Learned estimates of DFT results for possibly hypothetical materials:

We ran ML-r2SCAN+U on MnMo$_{3}$SeS$_{3}$O$_{20}$ (C2/c) and found that its hydrostatic bulk modulus is 33 GPa.
We ran ML-DFT-r2SCAN on Mg$_{6}$Ga$_{2}$N (Im$\bar{3}$m) and found that its hydrostatic bulk modulus is 60 GPa.
When Sr$_{2}$CaY$_{3}$Mg$_{12}$Sn$_{6}$ (P$\bar{4}$m2) is calculated with ML-DFT-r2SCAN, the hydrostatic bulk modulus is 45 GPa.
We ran ML-DFT-r2SCAN on YScTi$_{2}$Cu (Imm2) and found that its hydrostatic bulk modulus is 76 GPa.